# Surrogate-model predictions for real and hypothetical materials

ML-r2SCAN gives amorphous Ge20S58Hf22 (remark: a learned potential made the glass) a static dielectric constant of 15.

ML-r2SCAN gives glassy Zn–P–O–N (39.4 at.% Zn, 9.2 at.% P, 29.3 at.% O and 22.1 at.% N) (remark: a learned potential made the glass) a static dielectric constant of 12.

ML-r2SCAN predicts that amorphous Hf55Al45 oxynitride with 6% N (remark: a learned potential made the glass) has a static dielectric constant of 15.

ML-r2SCAN predicts that glassy Si26.6Al2.8Zr3.1Sr2.1O65.5 (remark: a learned potential made the glass) has a static dielectric constant of 5.4.

ML-r2SCAN predicts that glassy Si24.6Al7.4B3.2O64.9 (remark: a learned potential made the glass) has a static dielectric constant of 4.3.

ML-r2SCAN predicts that glassy InSiS (atomic ratio In:Si:S = 42:42:16) (remark: a learned potential made the glass) has a static dielectric constant of 21.

ML-r2SCAN predicts that amorphous Hf83Zr13Mg4 oxide (remark: a learned potential made the glass) has a static dielectric constant of 20.

ML-r2SCAN predicts that glassy Al21.6Zn19Zr2.6O56.7 (remark: a learned potential made the glass) has a static dielectric constant of 11.

ML-r2SCAN gives glassy Si28.5Li6.7Ca2.2O62.5 (remark: a learned potential made the glass) a static dielectric constant of 5.1.

ML-r2SCAN gives amorphous Si55H29N16 at 2.134 g/cm³ (remark: a learned potential made the glass) a static dielectric constant of 11.

ML-r2SCAN gives amorphous Ta74Al26 oxide (remark: a learned potential made the glass) a static dielectric constant of 15.

ML-r2SCAN predicts that glassy GeTeSe (atomic ratio Ge:Te:Se = 10:42:48) (remark: a learned potential made the glass) has a static dielectric constant of 19.

ML-r2SCAN gives glassy SnSe (atomic ratio Sn:Se = 4:96) (remark: a learned potential made the glass) a static dielectric constant of 9.

ML-r2SCAN gives amorphous As29Se65Te6 (remark: a learned potential made the glass) a static dielectric constant of 12.

ML-r2SCAN gives glassy Hf–Mg–Ge–O–N (26.9 at.% Hf, 9.6 at.% Mg, 1.9 at.% Ge, 49.8 at.% O and 11.7 at.% N) (remark: a learned potential made the glass) a static dielectric constant of 19.

ML-r2SCAN gives glassy ZrCaSe (atomic ratio Zr:Ca:Se = 25:10:65) (remark: a learned potential made the glass) a static dielectric constant of 19.

ML-r2SCAN predicts that amorphous Ta63Zr37 oxide (remark: a learned potential made the glass) has a static dielectric constant of 20.

ML-r2SCAN predicts that amorphous As61Ti33P6 oxide (remark: a learned potential made the glass) has a static dielectric constant of 12.

ML-r2SCAN gives amorphous In42Zn33Ge25 oxide (remark: a learned potential made the glass) a static dielectric constant of 13.

ML-r2SCAN gives glassy PbAsSe (atomic ratio Pb:As:Se = 8:31:61) (remark: a learned potential made the glass) a static dielectric constant of 14.

ML-r2SCAN gives glassy Sn20.9Zn9.9Mg8.7O60.5 (remark: a learned potential made the glass) a static dielectric constant of 14.

ML-r2SCAN gives glassy BiGeSe (atomic ratio Bi:Ge:Se = 49:31:20) (remark: a learned potential made the glass) a static dielectric constant of 33.

ML-r2SCAN gives glassy Te18Si11.5Ta3.3O67.2 (remark: a learned potential made the glass) a static dielectric constant of 13.

ML-r2SCAN gives amorphous Hf36Ti26Sr24Ta14 oxide (remark: a learned potential made the glass) a static dielectric constant of 18.

ML-r2SCAN gives glassy SiSb (atomic ratio Si:Sb = 49:51) (remark: a learned potential made the glass) a static dielectric constant of 18.

ML-r2SCAN gives amorphous Ti59In17Hf14W10 oxide (remark: a learned potential made the glass) a static dielectric constant of 24.

ML-r2SCAN predicts that amorphous B50C27N17H6 at 3.148 g/cm³ (remark: a learned potential made the glass) has a static dielectric constant of 11.

ML-r2SCAN gives amorphous P65Ba26Zr9 oxynitride with 66% N (remark: a learned potential made the glass) a static dielectric constant of 12.

ML-r2SCAN gives glassy Zr23Al12.4O64.6 (remark: a learned potential made the glass) a static dielectric constant of 19.

ML-r2SCAN gives amorphous Ti87Hf13 oxide (remark: a learned potential made the glass) a static dielectric constant of 30.

ML-r2SCAN gives glassy Hf–O–N (38.2 at.% Hf, 32.8 at.% O and 29.1 at.% N) (remark: a learned potential made the glass) a static dielectric constant of 25.

ML-r2SCAN predicts that glassy BCN:H (25 at.% B, 22 at.% C, 49 at.% N and 4 at.% H, density 2.852 g/cm³) (remark: a learned potential made the glass) has a static dielectric constant of 7.5.